tetragonal ZrO₂(100)/Cu₃TaS₄(100) heterostructure / ML-r²SCAN+rVV10 with HSE06 band edges / valence band lineup (film measured from the substrate): -1.71 eV